Machine-learning estimates for known or invented materials (not first-principles results):

1. MgV2O10Sb2 [P31m]: ML-r2SCAN+U predicted direct gap E_g^dir 1.38 eV
2. lead aluminum tantalum oxide Pb3Al2TaO9 [C2]: ML-r2SCAN+U predicted direct gap E_g^dir 0.66 eV
3. AgK2PO4 [P-1]: ML-HSE06 predicted direct gap E_g^dir 4.09 eV
4. Bi2O9Se2 [P4_12_12]: ML-PBEsol predicted direct gap E_g^dir 3.21 eV
5. CrAs3O9 [Cc]: ML-HSE06 predicted direct gap E_g^dir 4.50 eV
6. GaHgCd2Ge2As5S [P1]: ML-HSEsol predicted direct gap E_g^dir 0.62 eV
7. MgLi2SiTe4 [Pc]: ML-r2SCAN predicted direct gap E_g^dir 2.25 eV
8. ordered AlSb0.5As0.5 [C2]: ML-HSE06 predicted direct gap E_g^dir 1.78 eV